Properties predicted by machine learning for possibly hypothetical materials (not simulated directly)

Calculations on TaBSe3 in R-3 with ML-HSE06 yield a predicted band gap of 0.13 eV. With ML-r²SCAN, we obtain for Ho4P3 in I-43d an intrinsic resistivity at 300 K of 113 μΩ-cm. Calculations on amorphous Hf64Sr25La11 oxide with ML-r²SCAN (remark: a learned potential made the glass) yield an ε(0) of 17.5. Calculations on CsInNH2F3 in P2_12_12_1, orthorhombic with ML-HSE06 yield a ΔHf of -1.73 eV/atom. With ML-r2SCAN+rVV10 with HSE06 band edges, we obtain for Pb(001) deposited on rhombohedral trifluoride-structured AlF3(11−20) a Schottky barrier height for electrons of 1.16 eV. With ML-r2SCAN+rVV10 with HSE06 band edges, we obtain for an Al substitutional on Sn in tin disulfide in P-3m1, trigonal (under the most favorable growth conditions for the defect) (remark: further charges may be stable) an E_form (EF at midgap) of 0.77 eV. With ML-r²SCAN, we obtain for the (111) facet of NiZn2O4 in P4_122, tetragonal an ionization potential (IP) of 5.86 eV. Calculations on ScCa2NaO4 in I4/mmm, tetragonal with ML-r²SCAN (remark: without LO-TO splitting) yield a maximum zone-center phonon frequency (no LO-TO splitting) of 516 cm-1.